Calculated results with some random noise added

HfO2 (Pca21), C on O's site next to C on O's site by approximate HSE06 hybrid DFT (remark: C_O–C_O(+4) may not be converged; a level of C_O–C_O may be missing) → transition level ε(2+/4+) measured from the VBM 1.93 eV